Li2CaCeS4 (P2/m, No. 10) by ML-r2SCAN and PBEsol+U -> static k value 22.6
CH7N3O4S (P2_1/c, No. 14) by ML-r2SCAN+rVV10 and HSE06 -> static k value 4.36
Ra2LiAlPoS6 (P-3m1) by ML-r2SCAN and r2SCAN+rVV10 -> static k value 27.7
CaOBr2 (Cm, No. 8) by ML-r2SCAN and HSE06 -> static k value 8.5
Pt2TiO6 (P42/mnm) by ML-r²SCAN -> static k value 19.2
Ca3Mn3WSe4O5 (C2/m, No. 12) by ML-r2SCAN+U and HSE06 -> static k value 25.2
RbPbIO6 (P312, No. 149) by ML-HSE -> static k value 7.4
Ag2MnP2S6 (C2/c) by ML-r2SCAN+rVV10 and HSE06 -> static k value 9.6
In2TeS5 (P1, No. 1) by ML-r2SCAN and r2SCAN+rVV10 -> static k value 14.2
BaNb2O6 (P-31m, No. 162) by ML-r2SCAN+D4 -> static k value 21.1
Bi6WO12 (Pmna, No. 53) by ML-r2SCAN and HSE06 -> static k value 52.9
Sr4HfO6 (R-3c, No. 167) by ML-r2SCAN and r2SCAN+rVV10 -> static k value 18.0
Hg2Pb3S8 (R-3m, No. 166) by ML-r2SCAN and r2SCAN+rVV10 -> static k value 22.8
Ba3Sr2Cr10Ru5O30 (P4mm) by ML-r2SCAN+U and HSE06 -> static k value 17.5
AgGaGeSe4 (I-4m2, No. 119) by ML-r²SCAN -> static k value 10.3
CuAsS4 (C2/c, No. 15) by ML-r2SCAN and r2SCAN+rVV10 -> static k value 7.7
CaAc2ZrO6 (P2_1/c, No. 14) by ML-r2SCAN+U, with HSE06's ε∞ -> static k value 30.0
Cr2Fe2Bi3SbO12 (P2_1/c, No. 14) by ML-r2SCAN+U and HSE06 -> static k value 39.2
Gd2Ge2O7 (P41212) by ML-r²SCAN -> static k value 11.6
SrGa2O4 (P-43m, No. 215) by ML-r2SCAN and r2SCAN+rVV10 -> static k value 8.0
Tl2Mg(CO3)2 (R-3, No. 148) by ML-r2SCAN+U and HSE06 -> static k value 14.1
Ag2PdCl4 (P4/ncc, No. 130) by ML-r2SCAN+rVV10 -> static k value 7.0
SrSe2F10 (C2/c, No. 15) by ML-r2SCAN and r2SCAN+rVV10 -> static k value 7.4
Ga2Al10O17 (R3m, No. 160) by ML-PBEsol+U -> static k value 11.6
Pr2Ni2O5 (C2, No. 5) by ML-PBEsol+U -> static k value 22.5
HgGa2Te4 (P2_12_12_1, No. 19) by ML-r²SCAN -> static k value 14.7
Ba3MnPu2O9 (P-3m1) by ML-r2SCAN+U and HSE06 -> static k value 25.5
Rb3Ni2F7 (I4/mmm, No. 139) by ML-r2SCAN+U and HSE06 -> static k value 5.47
Sr4CrTi3O12 (Cmmm, No. 65) by ML-r2SCAN+U, with PBEsol+U's ε∞ -> static k value 139
Na3Cu3P2 (R-3m) by ML-r²SCAN -> static k value 16.2
Ba2SrCaHo8O16 (C2/c) by ML-r²SCAN -> static k value 17.4
Nd28C2O41 (P-3) by ML-r2SCAN and PBEsol+U -> static k value 18.1